{"compound": "MnFe₂N₂(PO₄)₆", "space_group": "Cm, No. 8", "method": "ML-r²SCAN+U", "maximum phonon gap width Δω_max [1/cm]": 268}
{"compound": "Sr₃NiNb₂O₉", "space_group": "P-3m1, No. 164", "method": "ML-r²SCAN+U", "effective electron mass in the c direction [m_e]": 1.72}
{"compound": "Ca₂W₂N₅", "space_group": "C2/m, No. 12", "method": "ML-r²SCAN", "reflectance at a wavelength of 450 nm [%]": 27.5}
{"compound": "Ba₂Al₈Zn₂Ag", "space_group": "P4₂/mmc, No. 131", "method": "ML-r²SCAN", "volume-normalised absorption cross-section of a small spherical particle in water over 700–1350 nm [μm²/μm³]": 4.41}
{"compound": "CaRh₄Ga", "space_group": "F-43m, No. 216", "method": "ML-r²SCAN", "D(EF) with spin-orbit interaction [per eV per atom]": 0.84}
{"compound": "NaSrSnNbO₆", "space_group": "P2₁, No. 4", "method": "ML-r²SCAN", "r2SCAN-calculated gap in the absence of spin-orbit effects [eV]": 3.95}
{"compound": "LaCo2N3", "space_group": "Pnma", "method": "ML-r²SCAN", "density [g/cm3]": 6.84}
{"compound": "Li3Nd10Sn7Ge4Te14", "space_group": "P4/mmm", "method": "ML-r²SCAN", "hydrostatic bulk modulus [GPa]": 55}
{"compound": "ordered MgSe₀.₇₅S₀.₂₅", "space_group": "R3m, No. 160", "method": "ML-r²SCAN+rVV10", "maximum longitudinal phonon frequency at the Gamma point [1/cm]": 386}
{"compound": "Ti3RuCu2", "space_group": "P4/mmm", "method": "ML-r²SCAN", "formation energy with SOC [eV per atom]": -0.32}
{"compound": "Zn₂SnSiP₄", "space_group": "I-4, No. 82", "system": "Sb_Sn", "method": "ML-HSE06", "remark": "further charges may be stable", "Ec − ε(0/−1) [eV]": 0.12}
{"compound": "CaAu₂Ge₂In", "space_group": "P-3m1, No. 164", "method": "ML-r²SCAN", "elastic anisotropy index Aᵁ": 1.94}
{"compound": "Cs₃Ir₃Ga₈", "space_group": "R32, No. 155", "method": "ML-r²SCAN", "C33 [GPa]": 94}
{"compound": "ZrNi₂As₂", "space_group": "P-3m1, No. 164", "method": "ML-r²SCAN", "mean-field critical temperature [K]": 46}
{"compound": "Sr₆GaMo₃O₁₄", "space_group": "Cmc2₁, No. 36", "method": "ML-r²SCAN+U", "elastic anisotropy index Aᵁ": 0.193}
{"compound": "Nd₇Hf₈Zn₂Os₆Pt₃", "space_group": "R3m, No. 160", "method": "ML-r²SCAN", "spectral position of the reflectivity minimum [nm]": 487}